Estimates for ideal, clean interfaces

Fm-3m Ca(110) on Fd-3m PrPt2(110) | ML-r²SCAN+rVV10 | interfacial work of separation: 2.46 J/m^2
NbC(100)/PtSb(10-11) interface | ML-r²SCAN+rVV10 | interfacial work of separation: 1.99 J/m^2
MgPd(110)/BiGaO3(001) interface | ML-r²SCAN+rVV10 (remark: this method failed a lab check: work of separation) | interfacial work of separation: 1.35 J/m^2
Ru7B3(11-20)/IrO2(110) interface | ML-r²SCAN+rVV10 | interfacial work of separation: 3.18 J/m^2
Pa-3 PdAs2(110) on P63/mmc Re(10-10) | ML-r²SCAN+rVV10 | interfacial work of separation: 3.04 J/m^2
Fm-3m Au(100) on C2/m Pt3Si(110) | ML-r²SCAN+rVV10 | interfacial work of separation: 2.72 J/m^2
P63/mmc Zr(10-11) on P-4m2 AlInP2(112) [zincblende (110)] | ML-r²SCAN+rVV10 (remark: this method failed a lab check: work of separation) | interfacial work of separation: 2.74 J/m^2
Fm-3m TbAs(100) on Pnnm FeAs2(010) | ML-r²SCAN+rVV10 (remark: this method failed a lab check: work of separation) | interfacial work of separation: 0.79 J/m^2
Sr2Ru3O10(10-1)/LiTl(100) interface | ML-r²SCAN+rVV10 | interfacial work of separation: 3.21 J/m^2
Fm-3m KF(100) on F-43m ZnSe(100) | ML-r²SCAN+rVV10 | interfacial work of separation: 0.44 J/m^2
PdCu3(100)/LaZn(110) interface | ML-r²SCAN+rVV10 | interfacial work of separation: 2.96 J/m^2
AgAlTe2(110)/Te(10-10) interface | ML-r²SCAN+rVV10 | interfacial work of separation: 0.41 J/m^2
LaCu2(10-11)/BaAu2O4(100) interface | ML-r²SCAN+rVV10 (remark: this method failed a lab check: work of separation) | interfacial work of separation: 4.05 J/m^2
NiSi2(111)/Mo2N(100) interface | ML-r²SCAN+rVV10 | interfacial work of separation: 2.73 J/m^2
NiSb2(101)/TaON(11-1) interface | ML-r²SCAN+rVV10 (remark: this method failed a lab check: work of separation) | interfacial work of separation: 0.7 J/m^2
Au(111)/BaSnF6(01-12) interface | ML-r²SCAN+rVV10 (remark: this method failed a lab check: work of separation) | interfacial work of separation: 0.36 J/m^2